Estimates, from a fitted model

# ML-estimated forbidden gap [electron volts]
MoYAgS3 1.3
KSnBiS4 1.7
Na0.94K0.06F 10.8
K0.95Cs0.05Br 7.1
InCd3P3 0.9
Li0.85H0.15CaGaN2 (P21/c) 3.1
K3MoBrO4 (P4/nmm) 4.4
Hg0.5Cd0.5Cl2 4.5
CeCu2O2 2.2
Ag2ZnGeS4 2.5
Cu0.32Bi2O0.15Se2.85 (R-3m) 0.63
BaSrBeBi2 0.31
Ba2YWO6 1.2
As1.92P0.08O3 4.0
AgZn2InO4 2.3
Ba3Tb4Ti3Tl2O18 3.0
RbSnPS5 2.6
Mg3SeS2 4.7
MnZn2O4 (Fd-3m) 2.0
InSbSe0.6S2.4 1.6
NdSe2 1.0
Fe2In2O7 1.3
PbIn6Be0.3Te9.7 0.9
Ca1.3Sr0.7PbO4 2.6